K2Mn3O8 (space group P21212, no. 18)
functional: ML-HSE06
formation enthalpy: -1.6 eV per atom

bilayer HfNCl
functional: ML-r2SCAN+rVV10
remark: this method failed a lab check
work of separation W_sep: 0.25 J/m^2

Hf0.6Ti0.4O2/InGaAs2 interface
functional: ML-r2SCAN with hybrid band edges
remark: a learned potential made the glass; this method failed a lab check
CBO (Hf0.6Ti0.4O2 minus InGaAs2): 2.0 eV

In0.5Al0.5As/InP heterojunction grown on Cd0.3125Mg0.6875S(001)
functional: ML-HSE06 with spin–orbit coupling
remark: this method failed a lab check
ΔE_v (In0.5Al0.5As relative to InP): 0.2 eV

Ca2IrZn7 (space group P-4m2)
functional: ML-r2SCAN
plasma frequency ω_p: 5.1 eV

Ag2Ca2O5Si (space group C2, no. 5)
functional: ML-r2SCAN
predicted VBM–CBM gap: 1.2 eV

Cu5Ga4 (space group Pnma, no. 62), (1 0 1) surface plane
functional: ML-r2SCAN+rVV10
workfunction: 4.6 eV

PaCo2 (space group Fd-3m), (100) surface
functional: ML-r2SCAN+rVV10
workfunction: 3.7 eV

Ag3CrF6 (space group R-3), (11-20) surface, from the bulk band edges
functional: ML-r2SCAN
valence band maximum below the vacuum level: 6.1 eV

As16O64Sc15Y (space group C2, no. 5)
functional: ML-HSE06
predicted VBM–CBM gap: 5.7 eV

Cd(0001)/Mg-terminated cubic perovskite-type KMgF3(001) stack
functional: ML-r2SCAN+rVV10 with HSE06 band edges
Φ_Bn: 4.3 eV

cubic NiAl(110)/tetragonal Ta5Ge3(110) junction
functional: ML-r2SCAN+rVV10
remark: this method failed a lab check
W_sep: 3.7 J/m^2